Estimated by a model fitted to DFT

P21/c Pt5Se4(001) on I41/amd WB(001) by ML-r²SCAN+rVV10 → work of separation per unit area 1.95 J m⁻²
Sr<sub>2</sub>NBr (10-14) covered by Pt<sub>3</sub>Ge (112) by ML-r²SCAN+rVV10 (remark: this method failed a lab check: work of separation) → work of separation per unit area 1.45 J m⁻²
KPrS<sub>2</sub> (10-14) covered by Hf (10-11) by ML-r²SCAN+rVV10 (remark: this method failed a lab check: work of separation) → work of separation per unit area 1.32 J m⁻²
Mg<sub>2</sub>Sn (110) covered by β-Co (110) by ML-r²SCAN+rVV10 (remark: this method failed a lab check: work of separation) → work of separation per unit area 2.29 J m⁻²
Cr(110) on ReB2(10−10) (rhenium diboride structure) by ML-r²SCAN+rVV10 (remark: this method has passed no lab check, and failed one on pairs that react) → interface separation energy 5.34 J m⁻²
BaNb<sub>4</sub>O<sub>6</sub> (001) covered by Hf (10-11) by ML-r²SCAN+rVV10 → work of separation per unit area 2.82 J m⁻²
trigonal Si<sub>3</sub>N<sub>4</sub> (10-10) covered by cubic PbTiO<sub>3</sub> (110) by ML-r²SCAN+rVV10 → work of separation per unit area 3.22 J m⁻²
Pm-3m LaPb3(100) on P63/mmc V2AlC(0001) by ML-r²SCAN+rVV10 → work of separation per unit area 2.91 J m⁻²
MgCl<sub>2</sub> (0001) covered by ZnO (0001)A by ML-r²SCAN+rVV10 → work of separation per unit area 0.52 J m⁻²
V (100) covered by TaMoN (001) by ML-r²SCAN+rVV10 → work of separation per unit area 4.44 J m⁻²
Pnma ThSe2(100) on I4/mmm Ca4P2O(001) by ML-r²SCAN+rVV10 → work of separation per unit area 0.47 J m⁻²
Er<sub>2</sub>O<sub>2</sub>Se (0001) covered by Hf<sub>2</sub>Te (100) by ML-r²SCAN+rVV10 (remark: this method failed a lab check: work of separation) → work of separation per unit area 1.5 J m⁻²
Ni<sub>2</sub>B (101) covered by PtCoO<sub>2</sub> (0001) by ML-r²SCAN+rVV10 → work of separation per unit area 5.47 J m⁻²
CaZn<sub>2</sub>P<sub>2</sub> (10-11) covered by SrTiN<sub>2</sub> (001) by ML-r²SCAN+rVV10 → work of separation per unit area 1.11 J m⁻²
ScPd<sub>3</sub> (111) covered by NbTe<sub>2</sub> (20-1) by ML-r²SCAN+rVV10 → work of separation per unit area 1.62 J m⁻²
Ti<sub>2</sub>O<sub>3</sub> (0001) covered by RuAl (111) by ML-r²SCAN+rVV10 → work of separation per unit area 3.16 J m⁻²
P63/mmc V2AlC(0001) on Fm-3m La(111) by ML-r²SCAN+rVV10 → work of separation per unit area 3.16 J m⁻²
Fm-3m Li2O(111) on R-3c Cr2O3(0001) by ML-r²SCAN+rVV10 → work of separation per unit area 1.79 J m⁻²
ThCu<sub>2</sub>P<sub>2</sub> (10-11) covered by Hf<sub>2</sub>Te (001) by ML-r²SCAN+rVV10 (remark: this method failed a lab check: work of separation) → work of separation per unit area 1.23 J m⁻²
CoPt (001) covered by TiSi (001) by ML-r²SCAN+rVV10 → work of separation per unit area 4.14 J m⁻²
NbTe<sub>4</sub> (111) covered by TiSi<sub>2</sub> (010) [Fddd] by ML-r²SCAN+rVV10 → work of separation per unit area 1.54 J m⁻²
Cu (100) covered by Cd (0001) by ML-r²SCAN+rVV10 → work of separation per unit area 2.23 J m⁻²
Pm-3n Cr3Si(111) on P-3m1 Sb2Te(0001) by ML-r²SCAN+rVV10 → work of separation per unit area 2.61 J m⁻²
Cu<sub>3</sub>Au (111) on a B-terminated aluminium diboride-structured AlB<sub>2</sub> (0001) substrate by ML-r²SCAN+rVV10 (remark: this method has passed no lab check, and failed one on pairs that react) → interface separation energy 2.77 J m⁻²